Estimates from a network trained on simulations for materials that may not exist (not calculations)

| Crystal | Symmetry | Functional | low-frequency dielectric constant |
|---|---|---|---|
| tetragonal AlGaMgTe4 | I-4 | ML-r2SCAN and r2SCAN+rVV10 | 9.6 |
| K3Zn2F7 | I4/mmm | ML-DFT-r2SCAN | 7.9 |
| YAlN2 | P-4m2 | ML-HSEsol | 12.4 |
| Ba2ScTaO6 | Fm-3m | ML-DFT-r2SCAN | 38.4 |